Surrogate-model predictions

| Formula | Symmetry | System | Functional | Result |
|---|---|---|---|---|
| β-Ga2O3 | C2/m | La on Ga's site next to Ti on Ga's site | surrogate HSE06 | association energy for neutral defects (energy cost of separating the pair) 0.05 eV |
| diamond cubic elemental silicon | Fd3̄m | complex formed by a vanadium interstitial defect and a fluorine interstitial defect | ML-estimated HSE06 | association energy for Fᵢ (q = -1) + vanadiumᵢ (q = +1) ⇌ (Fᵢ-vanadiumᵢ) (q = 0) (energy cost of separating the pair) 1.31 eV |